Neural-network predictions for possibly hypothetical materials (not calculations)

When Ho4Bi2Te7Se2 in C2/c, No. 15 (at 300 K) is calculated with ML-r2SCAN+rVV10, the lattice thermal conductivity κ_pure of isotopically pure material is 1.15 W/m·K. We ran ML-r2SCAN+rVV10 on P-4m2 InGaAs2(112) [zincblende (110)] on Pnma LaYO3(001), fit 2 (remark: this method failed a lab check) and found that its work of separation (WoS) is 1.45 J/m2. We ran ML-DFT (r2SCAN) on the Ca2AcNbO6(010) surface in P21/c, No. 14 (from the bulk band edges) and found that its ionization potential (IP) is 5.84 eV. We ran an ML model of a dielectric-dependent hybrid with spin–orbit coupling on β-AlGaO3/β-Ga2O3 on β-In0.25Ga1.75O3(−201) (remark: this method failed a lab check) and found that its valence band step from β-Ga2O3 to β-AlGaO3 is -0.15 eV. When monolayer PdSe2 on Co(10-10) is calculated with ML-r2SCAN+rVV10, the unrelaxed work of adhesion is 3.57 J/m2. We ran ML-r2SCAN+rVV10 on Ta/La-doped HfO2 glass (11 cation % Ta and 4 cation % La) (remark: a learned potential made the glass) and found that its energy of formation from the elements is -3.67 eV per atom. We ran ML-DFT (r2SCAN) on a neutral strontium vacancy (V_Sr) in SrIrSc in P-62m, No. 189 (Sr-rich) and found that its formation enthalpy is 1.73 eV. When I-42d CuGaS2(110) on F-43m GaAs(110), fit 4 is calculated with ML-r2SCAN+rVV10 with HSE06 band edges, the valence band step from GaAs to CuGaS2 is -0.62 eV.